Calculated results with some random noise added

zinc-blende InP in F-43m, Be on In's site next to P on In's site
functional: approximate HSE06
binding energy E_b (neutral defects, energy released on pairing): 1.35 eV

hexagonal BN, Al–vacancy defect pair (Al_B–V_B)
functional: approximate HSE06
remark: Al_B–v_B(-2) has rearranged away from the named sites; v_B can rearrange into a lower defect
binding energy E_b ((Al_B–V_B)^{2-} from Al_B^{0} + V_B^{2-}, energy released on pairing): 1.97 eV

hafnon (HfSiO4), B–F defect pair (B_Si–F_O)
functional: approximate HSE06
binding energy E_b (Fermi energy at mid-gap, energy released on pairing): 1.33 eV

4H-SiC in P63mc, B on Si's site next to S on C's site
functional: approximate HSE06
binding energy E_b (Fermi energy at the conduction band edge, energy released on pairing): 1.34 eV

2H-WSe2 in No. 194, Cl–Mo defect pair (Cl_Se–Mo_W)
functional: approximate HSE06
binding energy E_b ((Cl_Se–Mo_W)^{0} from Cl_Se^{0} + Mo_W^{0}, energy released on pairing): 0.62 eV

indium gallium zinc oxide (InGaZnO4) in No. 10, Mg–F defect pair (Mg_Zn–F_i), an ordered alloy
functional: approximate HSE06
remark: Mg_Zn–F_i can rearrange into a lower defect; F_i can rearrange into a lower defect
binding energy E_b ((Mg_Zn–F_i)^{2+} from Mg_Zn^{0} + F_i^{2+}, energy released on pairing): 0.34 eV

HfZrO4 in Pc, vacancy of Hf next to a vacancy of O, an ordered alloy
functional: approximate HSE06
remark: v_Hf–v_O(-4) may not be converged; v_Hf can rearrange into a lower defect
binding energy E_b ((V_Hf–V_O)^{4-} from V_Hf^{4-} + V_O^{0}, energy released on pairing): 0.31 eV

2H-WS2 in No. 194, Nb–O defect pair (Nb_W–O_S)
functional: approximate HSE06
binding energy E_b (Fermi energy at the conduction band edge, energy released on pairing): 0.31 eV

monoclinic ZrO2 in No. 14, C–Ga defect pair (C_O–Ga_Zr)
functional: approximate HSE06
remark: the host may rearrange around C_O–Ga_Zr(+5); C_O–Ga_Zr(+5) may not be converged; C_O(+6) may not be converged
binding energy E_b ((C_O–Ga_Zr)^{5+} from C_O^{6+} + Ga_Zr^{1-}, energy released on pairing): 2.75 eV

baddeleyite-type HfO2, Sn–vacancy defect pair (Sn_Hf–V_Hf)
functional: approximate HSE06
remark: the host may rearrange around Sn_Hf–v_Hf(-2); Sn_Hf–v_Hf can rearrange into a lower defect; the host may rearrange around v_Hf(-2)
binding energy E_b ((Sn_Hf–V_Hf)^{2-} from Sn_Hf^{0} + V_Hf^{2-}, energy released on pairing): 0.13 eV

rhombohedral AlLaO3 in No. 167, Mg–vacancy defect pair (Mg_Al–V_La)
functional: approximate HSE06
remark: the host may rearrange around Mg_Al–v_La(0)
binding energy E_b (neutral defects, energy released on pairing): 0.96 eV

hexagonal GaN, Mn–H defect pair (Mn_Ga–H_i)
functional: approximate HSE06
binding energy E_b ((Mn_Ga–H_i)^{0} from Mn_Ga^{1-} + H_i^{1+}, energy released on pairing): 1.69 eV

hexagonal La2O3, N–Si defect pair (N_O–Si_La)
functional: approximate HSE06
remark: N_O–Si_La(+6) may not be converged; the host may rearrange around N_O(+5); N_O(+5) may not be converged
binding energy E_b ((N_O–Si_La)^{6+} from N_O^{5+} + Si_La^{1+}, energy released on pairing): 1.25 eV

α-Al2O3 in No. 167, Si–Y defect pair (Si_Al–Y_Al)
functional: approximate HSE06
binding energy E_b (Fermi energy at the valence band edge, energy released on pairing): -0.39 eV

zinc-blende Si0.5Ge0.5, B–O defect pair (B_Ge–O_i), an ordered alloy
functional: approximate HSE06
binding energy E_b ((B_Ge–O_i)^{1-} from B_Ge^{1-} + O_i^{0}, energy released on pairing): 0.98 eV

monoclinic Ga2O3, C–Ca defect pair (C_O–Ca_Ga)
functional: approximate HSE06
binding energy E_b ((C_O–Ca_Ga)^{2-} from C_O^{1-} + Ca_Ga^{1-}, energy released on pairing): -0.6 eV

C in Fd-3m, Ge on C's site next to Mg on C's site
functional: approximate HSE06
binding energy E_b ((Ge_C–Mg_C)^{2-} from Ge_C^{0} + Mg_C^{2-}, energy released on pairing): -1.87 eV

Si-I, P–Si defect pair (P_Si–Si_i)
functional: approximate HSE06
remark: P_Si–Si_i(+1) has rearranged away from the named sites
binding energy E_b ((P_Si–Si_i)^{1+} from P_Si^{1+} + Si_i^{0}, energy released on pairing): 0.32 eV

w-AlN, Ge–Zr defect pair (Ge_Al–Zr_Al)
functional: approximate HSE06
binding energy E_b ((Ge_Al–Zr_Al)^{0} from Ge_Al^{1-} + Zr_Al^{1+}, energy released on pairing): 0.92 eV

cubic BAs in F-43m, vacancy of As next to a vacancy of B
functional: approximate HSE06
remark: v_As–v_B(-1) can rearrange into a lower defect; v_As–v_B can rearrange into a lower defect; v_As(0) can rearrange into a lower defect
binding energy E_b ((V_As–V_B)^{1-} from V_As^{0} + V_B^{1-}, energy released on pairing): 2.96 eV

zinc-blende GaSb in No. 216, Te–vacancy defect pair (Te_Sb–V_Ga)
functional: approximate HSE06
binding energy E_b (neutral defects, energy released on pairing): 1.55 eV

B4 ZnO, Ag–Zn defect pair (Ag_Zn–Zn_i)
functional: approximate HSE06
binding energy E_b (neutral defects, energy released on pairing): 3.54 eV

alpha-quartz SiO2 in No. 154, C–C defect pair (C_Si–C_Si)
functional: approximate HSE06
remark: C_Si–C_Si(0) may not be converged
binding energy E_b (neutral defects, energy released on pairing): -0.45 eV

anatase TiO2 in I41/amd, N on O's site next to a vacancy of O
functional: approximate HSE06
remark: N_O–v_O(+7) may not be converged; the host may rearrange around N_O(+7); N_O(+7) may not be converged; a level of N_O–v_O may be missing
binding energy E_b (Fermi level at the host's own trapped hole's level, energy released on pairing): -2.38 eV

c-In2O3, Ga–F defect pair (Ga_In–F_i)
functional: approximate HSE06
remark: Ga_In–F_i can rearrange into a lower defect; F_i can rearrange into a lower defect
binding energy E_b ((Ga_In–F_i)^{1-} from Ga_In^{0} + F_i^{1-}, energy released on pairing): 0.32 eV

rutile SnO2, In–In defect pair (In_Sn–In_Sn)
functional: approximate HSE06
binding energy E_b (neutral defects, energy released on pairing): 0.53 eV

diamond-cubic Ge in Fd-3m, vacancy of Ge next to interstitial F
functional: approximate HSE06
binding energy E_b ((V_Ge–F_i)^{2-} from V_Ge^{1-} + F_i^{1-}, energy released on pairing): 1.21 eV

rutile GeO2 in P42/mnm, As on Ge's site next to Ga on Ge's site
functional: approximate HSE06
binding energy E_b (Fermi energy at the valence band edge, energy released on pairing): 0.4 eV

cubic Y2O3, vacancy–H defect pair (V_Y–H_i)
functional: approximate HSE06
remark: the host may rearrange around v_Y–H_i(+2); the host may rearrange around v_Y(+1)
binding energy E_b ((V_Y–H_i)^{2+} from V_Y^{1+} + H_i^{1+}, energy released on pairing): 1.17 eV

copper oxide (Cu2O) in No. 224, Mg–H defect pair (Mg_Cu–H_i)
functional: approximate HSE06
remark: the host may rearrange around Mg_Cu–H_i(0); the host may rearrange around H_i(-1)
binding energy E_b ((Mg_Cu–H_i)^{0} from Mg_Cu^{1+} + H_i^{1-}, energy released on pairing): 2.15 eV

sphalerite ZnTe, Al–Cl defect pair (Al_Zn–Cl_Te)
functional: approximate HSE06
remark: Al_Zn–Cl_Te(-2) can rearrange into a lower defect; the host may rearrange around Al_Zn–Cl_Te(-2); Al_Zn–Cl_Te can rearrange into a lower defect; the host may rearrange around Cl_Te(-1)
binding energy E_b (Fermi energy at the conduction band edge, energy released on pairing): 0.43 eV

cubic AlAs, C–vacancy defect pair (C_As–V_Al)
functional: approximate HSE06
remark: C_As–v_Al can rearrange into a lower defect; v_Al can rearrange into a lower defect
binding energy E_b ((C_As–V_Al)^{3-} from C_As^{1-} + V_Al^{2-}, energy released on pairing): -0.75 eV